- cubic Pd3Sn(111) on cubic MgTe2(110): ML-r2SCAN+rVV10 with HSE06 band edges (remark: this method failed a lab check) φ_Bn 0.87 eV
- tetragonal TaAs(103) on cubic SiGe(110), lattice match 2: ML-r2SCAN+rVV10 with HSE06 band edges (remark: this method failed a lab check) φ_Bn 0.72 eV
- hexagonal TaB2(10-11) on sulvanite-type Cu3VSe4(100), lattice match 3: ML-r2SCAN+rVV10 with HSE06 band edges (remark: this method failed a lab check) φ_Bn 0.64 eV
- cubic LaMg2(111) on tetragonal SrS2(112): ML-r2SCAN+rVV10 with HSE06 band edges (remark: this method failed a lab check) φ_Bn 0.62 eV
- rutile-type IrO2(100) on cubic CdS(100): ML-r2SCAN+rVV10 with HSE06 band edges (remark: this method failed a lab check) φ_Bn 0.76 eV
- P63/mmc Ti2GaN(10-10) on C2221 BaNb2O6(021): ML-r2SCAN+rVV10 with HSE06 band edges (remark: this method failed a lab check) φ_Bn 0.22 eV
- hexagonal MoP(10-10) on rhombohedral CaPtF6(10-11): ML-r2SCAN+rVV10 with HSE06 band edges (remark: this method failed a lab check) φ_Bn 1.41 eV
- hexagonal AuSn(0001) on trigonal BaMg2As2(0001): ML-r2SCAN+rVV10 with HSE06 band edges (remark: this method failed a lab check) φ_Bn 0.70 eV
- marcasite-type NiSb2(010) on monoclinic AlGa3N4(010) [wurtzite (11-20)]: ML-r2SCAN+rVV10 with HSE06 band edges (remark: this method failed a lab check) φ_Bn 1.53 eV
- cubic SrHg(100) on SnSe(111) [Cmcm]: ML-r2SCAN+rVV10 with HSE06 band edges (remark: this method failed a lab check) φ_Bn -0.07 eV
- face-centered cubic Au(100) on tetragonal AgInSe2(103): ML-r2SCAN+rVV10 with HSE06 band edges (remark: this method failed a lab check) φ_Bn 0.09 eV
- tetragonal Ni3P(100) on cubic RuGe(100): ML-r2SCAN+rVV10 with HSE06 band edges (remark: this method failed a lab check) φ_Bn 0.36 eV
- face-centered cubic Pt(100) on matlockite-type CaHBr(001): ML-r2SCAN+rVV10 with HSE06 band edges (remark: this method failed a lab check) φ_Bn 2.17 eV
- Fm-3m TiN(100) on Fd-3m ZnAl2S4(110): ML-r2SCAN+rVV10 with HSE06 band edges (remark: this method failed a lab check) φ_Bn 0.53 eV
- hexagonal Cd(0001) on hexagonal AlN(10-10), lattice match 2: ML-r2SCAN+rVV10 with HSE06 band edges (remark: this method failed a lab check) φ_Bn 2.79 eV
- P6222 NbGe2(10-10) on R-3m Ba3As2O8(01-12): ML-r2SCAN+rVV10 with HSE06 band edges (remark: this method failed a lab check) φ_Bn 1.62 eV
- cubic ZrC(100) on cubic BaF2(110): ML-r2SCAN+rVV10 with HSE06 band edges (remark: this method failed a lab check) φ_Bn 2.56 eV
- Pm-3m PdCu3(110) on Fm-3m HfO2(110): ML-r2SCAN+rVV10 with HSE06 band edges (remark: this method failed a lab check) φ_Bn 2.29 eV
- tetragonal Zr9S2(001) on orthorhombic TaVO5(100): ML-r2SCAN+rVV10 with HSE06 band edges (remark: this method failed a lab check) φ_Bn 0.05 eV
- Fm-3m NbN(100) on Fm-3m CeO2(110): ML-r2SCAN+rVV10 with HSE06 band edges (remark: this method failed a lab check) φ_Bn 0.79 eV
- orthorhombic PdSi(101) on tetragonal AgGaSe2(101): ML-r2SCAN+rVV10 with HSE06 band edges (remark: this method failed a lab check) φ_Bn 0.43 eV
- P21/m ZrTe3(001) on P-1 Nb2Se9(001): ML-r2SCAN+rVV10 with HSE06 band edges (remark: this method failed a lab check) φ_Bn 0.77 eV
- tetragonal Nb21S8(110) on TiO2(110) [P42/mnm]: ML-r2SCAN+rVV10 with HSE06 band edges (remark: this method failed a lab check) φ_Bn 0.36 eV
- TaN(10-10) [P-6m2] on orthorhombic InGaN2(100) [wurtzite (11-20)]: ML-r2SCAN+rVV10 with HSE06 band edges (remark: this method failed a lab check) φ_Bn -0.24 eV
- orthorhombic ScGe(001) on cubic CdF2(111): ML-r2SCAN+rVV10 with HSE06 band edges (remark: this method failed a lab check) φ_Bn 0.05 eV
- hexagonal Ti2AlC(0001) on cubic AgBr(111): ML-r2SCAN+rVV10 with HSE06 band edges (remark: this method failed a lab check) φ_Bn 0.11 eV
- rutile-type IrO2(101) on cubic ZrS2(111): ML-r2SCAN+rVV10 with HSE06 band edges (remark: this method failed a lab check) φ_Bn 0.53 eV
- hexagonal YSi2(10-10) on orthorhombic Ca2SnO4(111): ML-r2SCAN+rVV10 with HSE06 band edges (remark: this method failed a lab check) φ_Bn 0.80 eV
- cubic CoAl(110) on tetragonal AlInP2(100) [zincblende (110)]: ML-r2SCAN+rVV10 with HSE06 band edges (remark: this method failed a lab check) φ_Bn 0.68 eV
- hexagonal TiB2(10-11) on cubic BAs(110), lattice match 3: ML-r2SCAN+rVV10 with HSE06 band edges (remark: this method failed a lab check) φ_Bn 1.21 eV
- tetragonal Mo2N(001) on monoclinic HfO2(11-1), lattice match 2: ML-r2SCAN+rVV10 with HSE06 band edges (remark: this method failed a lab check) φ_Bn 1.57 eV
- rhombohedral Pt3Te4(0001) on hexagonal MoS2(0001): ML-r2SCAN+rVV10 with HSE06 band edges (remark: this method failed a lab check) φ_Bn 0.58 eV